Estimated by a model fitted to DFT

Q: What does ML-predicted HSE give for a complex of a substitutional Cl impurity at the O site and a substitutional Mn impurity at the La site (Cl_{O}–Mn_{La}) in hexagonal La2O3?
A: The pairing energy (positive if bound) for Cl_{O}[+] + Mn_{La}[−] ⇌ (Cl_{O}-Mn_{La})[0] is 1 eV.

Q: What does ML-HSE give for a complex of a substitutional B impurity at the Si site and a substitutional Be impurity at the Si site (B_{Si}–Be_{Si}) in 3C-SiC (F-43m)?
A: The pairing energy (positive if bound) for EF at the CBM is -1.04 eV.